Estimates, from a fitted model

Columns: ML-estimated fusion temperature [K]; ML-estimated incompressibility [GPa]; ML-estimated θ_D [K]
Ce3LuV3Sb9P is 1466, 78, 230
PPd is 1154, 136, 300
V0.2Ti0.8O0.94 is 2259, 192, 620
tetragonal ZrBi3 [#139] is 1074, 57, 150
DyAu3Cl12 is 479, 13.5, 120
LuGe4 is 1084, 84, 300
SrSb2S4 is 958, 28.6, 220
CaFeSi is 1505, 64, 380
EuCdGeTe4 is 1008, 28.6, 160
In3Ni4B9Rh2Se25 is 1064, 43.5, 230
cubic Cs3AlCl6 [#225] is 800, 14.0, 140
Mn0.4536Fe2.473Ni0.0394O4 is 1684, 178, 520
CsInAs2Se6 is 805, 18.1, 150
KCaCl3 is 968, 23.7, 250
Li4MnCu2O5 is 1296, 89, 470
Cs4F7La is 1125, 26.6, 180
hexagonal CrGePd [#194] is 1257, 119, 270
K2GeO3 is 1267, 47.4, 330
BaF is 1379, 44.3, 220
Pr26Pd9Ir8 is 1153, 65, 160
PPt is 1382, 186, 270
NdTa is 1724, 73, 170
Ba2Sb2S7 is 1028, 26.2, 200
Rb9Li2Gd3Al2Cl26 is 859, 21.4, 200